formula	space group	method	remark	result
a-Al2O3 covered by crystalline TiYC2, interfacial oxygen 7 nm⁻²	-	ML-r²SCAN	a learned potential made the glass; this method failed a lab check	effective work function 4.20 eV
Zr3AlO	Cmcm	ML-r²SCAN	without LO-TO splitting	highest zone-center phonon frequency 469 cm-1